Approximate values from a learned model for possibly hypothetical materials (not calculations)

[ML-DFT-HSE06] CrTaO4 (Cmmm): electronic permittivity = 5.02
[ML-r2SCAN+rVV10 with HSE06 band edges] single-layer WSe2 in contact with ZrSiS (remark: this method failed a lab check): electron barrier = 1.35 eV
[an ML model of the study of adsorption in HSE06 (starting from r2SCAN's structures)] SrAu6 (I4/mmm), (001) surface: adsorption energy of OH by HSE06 = 0.10 eV
[ML-r2SCAN+rVV10] B2 TiRe (111) with a tetragonal CdSiAs2 (101) overlayer (remark: this method failed a lab check): work of separation = 3.18 J/m²
[ML-DFT-HSE06] tetragonal Cs2Cu2P2PbCl8 (#96): electronic permittivity = 3.60
[ML-r2SCAN+rVV10 with HSE06 band edges] orthorhombic Ca5Sn2As6 (#55), Al_Sn, growth conditions giving the lowest defect formation energy (remark: further charges may be stable): formation energy with Fermi level in mid gap = -0.10 eV
[ML-DFT-r2SCAN] amorphous SiO2/HfO2 with a mixed-oxide dipole layer (50% Ho, 50% Ta) (remark: a learned potential made the glass; this method failed a lab check; the HfO2 is largely crystalline): threshold shift = -0.150 V
[ML-DFT-HSE06] Zr4GeC3 (P63/mmc): estimated band gap = 0.00 eV
[ML-DFT-r2SCAN] tetragonal ThRhIn (#107): estimated band gap = 0.00 eV
[ML-r2SCAN with HSE06 band edges] monoclinic Li3Si5Ge4SbO21 (#15), Au_O (remark: further charges may be stable): transition level above valence band (0/-1) = 2.58 eV
[ML-DFT-r2SCAN] triclinic Na7Nb8O24 (#1): bulk modulus = 108 GPa
[ML-DFT-r2SCAN] tetragonal Li12Ca3Mg9P4N8 (#85), temperature: 300: mean lattice thermal conductivity with one isotope of each element at 300 K by the Boltzmann equation in r2SCAN = 3.7 W/(m K)
[ML-r2SCAN+rVV10 with HSE06 band edges] rock-salt PaAs (100) contact on cubic CuBr (100) (remark: this method failed a lab check): electron barrier = 0.78 eV
[ML-DFT-r2SCAN] rhombohedral ZrSn(GeO3)2 (#148): shear modulus = 27.4 GPa
[ML-DFT-HSE06] tetragonal Y2Hf2O5S2 (#139), V_S (remark: further charges may be stable): transition level above valence band (+1/0) = 2.64 eV
[ML-DFT-PBEsol] orthorhombic GdGa2Ag2Mo6Au (#63), neutral V_Au, Au-rich chemical potentials: formation energy = 1.83 eV
[ML-DFT-r2SCAN] cubic Cs12RbTe3Pt4 (#225): electronic permittivity by r2SCAN = 4.80
[ML-r2SCAN+rVV10] PbSn3Se4 (Pm-3m), Pb and Sn on each other's sites, charge: 0: energy to exchange two nearby atoms = -0.08 eV
[ML-DFT-r2SCAN] Hf59Fe37Al4 amorphous alloy (at.%) (remark: a learned potential made the glass; the modulus is about 15% above a fully relaxed glass's): Young's modulus = 94 GPa
[ML-r2SCAN+D3] amorphous Si12Ge16As4Se68 (remark: a learned potential made the glass): formation energy = -0.23 eV/atom
[ML-DFT-r2SCAN] NdTlI3BrO13 (I41/a), at 300 K: isotopically pure lattice thermal conductivity = 0.96 W/(m K)
[ML-r2SCAN+U] tetragonal RaLaMn2O6 (#123): estimated band gap = 0.00 eV
[ML-HSE06+SOC] Al0.75Ga0.25As/Si on Ge(001) (remark: this method failed a lab check): hole barrier from the first layer into the second = -0.33 eV
[ML-DFT-r2SCAN] a-W33Si67 (at.%) (remark: a learned potential made the glass; the modulus is about 15% above a fully relaxed glass's): Young's modulus = 173 GPa
[ML-DFT-r2SCAN] triclinic V2Ni8Pd (#2): plasma frequency = 2.57 eV
[ML-DFT-HSE06] orthorhombic BiNb3O9 (#20), (010) surface, from the bulk band edges: ionization energy = 8.19 eV
[ML-r2SCAN+U+rVV10] trigonal Ni2HfRuCl12 (#149): estimated band gap = 0.52 eV
[ML-r2SCAN+rVV10] monolayer Bi2Te3 on Pd(111): unrelaxed work of separation = 1.86 J/m²
[ML-HSE06+SOC] InxGa1−xP (x = 0.5)/GaAs1−xSbx (x = 0.25) heterojunction grown on GaAs(001) (remark: this method failed a lab check): electron barrier from the first layer into the second = -0.14 eV
[ML-r2SCAN+U] monoclinic MnGeF6 (#4): estimated band gap = 3.92 eV
[ML-DFT-HSE06] monoclinic Ca2MoO5 (#14) (remark: without LO-TO splitting): highest zone-center phonon = 909 cm⁻¹
[ML-r2SCAN with HSE06 band edges] WSi2 contact on 3C-SiC (110) (remark: this method failed a lab check): electron barrier = 0.62 eV